Surrogate-model predictions for known or invented materials (not simulated directly):

formula & space group & theory & cohesive energy with spin-orbit coupling [eV/atom] \\
\hline
Nb5Rh4Pd & P4/mmm & ML-r²SCAN & 6.13 \\
Sr4Cu2Ni5Mo3S9 & Amm2 & ML-r2SCAN+rVV10 & 4.75 \\
Y4AlRu3PtRh3 & Pmm2 & ML-r²SCAN & 5.58 \\
Ca3Pt7Al2 & R-3m & ML-r²SCAN & 5.16 \\